Estimates for ideal, clean interfaces

ML-r²SCAN+rVV10 gives cubic HoRh(110) on top of cubic Ni₃Ge(100) an interfacial work of separation of 3.9 J m⁻².
ML-r²SCAN+rVV10 gives P63/mmc Cd(0001) on I4/mcm Fe2B(101) an interfacial work of separation of 1.9 J m⁻².
ML-r²SCAN+rVV10 gives P63/mmc AuSn(0001) on R-3 ZnTiO3(0001) (remark: this method failed a lab check: work of separation) an interfacial work of separation of 0.7 J m⁻².
ML-r²SCAN+rVV10 predicts that cubic Cu(100) on top of tetragonal CoSn₂(110) has an interfacial work of separation of 2.2 J m⁻².
ML-r²SCAN+rVV10 gives Fm-3m La(110) on I-42d CuBSe2(101) (remark: this method failed a lab check: work of separation) an interfacial work of separation of 2.2 J m⁻².
ML-r²SCAN+rVV10 predicts that orthorhombic SrSn(111) on top of orthorhombic Ti₃B₄(001) has an interfacial work of separation of 1.7 J m⁻².
ML-r²SCAN+rVV10 gives orthorhombic Pd₃S(001) on top of orthorhombic V₂MoO₈(010) (remark: this method failed a lab check: work of separation) an interfacial work of separation of 1.5 J m⁻².
ML-r²SCAN+rVV10 predicts that Pm-3m MgAu(110) on Cmcm Zr3AlN(010) has an interfacial work of separation of 3 J m⁻².
ML-r²SCAN+rVV10 predicts that R-3m Y2C(10-14) on P6/mmm YSi2(10-10) has an interfacial work of separation of 2.4 J m⁻².
ML-r²SCAN+rVV10 predicts that cubic LaCd(110) on top of hexagonal Ti₂GaN(0001) has an interfacial work of separation of 2.8 J m⁻².
ML-r²SCAN+rVV10 predicts that orthorhombic Y₃Ge₅(011) on top of cubic Au(100) has an interfacial work of separation of 2.3 J m⁻².
ML-r²SCAN+rVV10 gives cubic RbF(100) on top of orthorhombic SrHfO₃(001) an interfacial work of separation of 0.5 J m⁻².
ML-r²SCAN+rVV10 gives cubic Ta(100) on top of tetragonal CuBSe₂(103) (remark: this method failed a lab check: work of separation) an interfacial work of separation of 2.7 J m⁻².
ML-r²SCAN+rVV10 gives cubic YPt₃(110) on top of rhombohedral Al₂O₃(0001) (remark: this method failed a lab check: work of separation) an interfacial work of separation of 2.3 J m⁻².
ML-r²SCAN+rVV10 predicts that cubic YSb(100) on top of cubic Ti₃InN(110) has an interfacial work of separation of 2.4 J m⁻².
ML-r²SCAN+rVV10 predicts that P6/mmm BaAg5(10-10) on C2/c CaGa4O7(100) (remark: this method failed a lab check: work of separation) has an interfacial work of separation of 2 J m⁻².